Estimates from a network trained on simulations for possibly hypothetical materials (not calculations):

[ML-r2SCAN meta-GGA] GeHgO8P2 in No. 164: mass-specific isochoric heat capacity at 298 K = 0.416 kJ/(kg K)
[ML-r2SCAN meta-GGA] gadolinium manganese aluminum sulfide (Gd3MnAlS7) in No. 173: mass-specific isochoric heat capacity at 298 K = 0.350 kJ/(kg K)
[ML-r2SCAN meta-GGA] CNY2 in No. 166: mass-specific isochoric heat capacity at 298 K = 0.403 kJ/(kg K)
[ML-r2SCAN meta-GGA] ScAu2 intermetallic in No. 139: mass-specific isochoric heat capacity at 298 K = 0.164 kJ/(kg K)
[ML-r2SCAN meta-GGA] In2O2S4Zn5 in No. 2: mass-specific isochoric heat capacity at 298 K = 0.404 kJ/(kg K)
[ML-r2SCAN meta-GGA] V5Al2C3 in R-3m: mass-specific isochoric heat capacity at 298 K = 0.535 kJ/(kg K)
[ML-r2SCAN meta-GGA] Cu2Ba2US5 in C2/m: mass-specific isochoric heat capacity at 298 K = 0.292 kJ/(kg K)
[ML-r2SCAN meta-GGA] Li2S2SeSi in No. 147: mass-specific isochoric heat capacity at 298 K = 0.690 kJ/(kg K)
[ML-r2SCAN+rVV10] PbSr(SO4)(OAg)2 in P21/m: mass-specific isochoric heat capacity at 298 K = 0.331 kJ/(kg K)
[ML-r2SCAN meta-GGA] Ag3AsF17Nb in No. 2: mass-specific isochoric heat capacity at 298 K = 0.559 kJ/(kg K)
[ML-r2SCAN+rVV10] Ag2Au7Ba3O9Ra21 in No. 136: mass-specific isochoric heat capacity at 298 K = 0.154 kJ/(kg K)
[ML-r2SCAN+U+rVV10] O16Pd3RuTe4 in No. 14: mass-specific isochoric heat capacity at 298 K = 0.386 kJ/(kg K)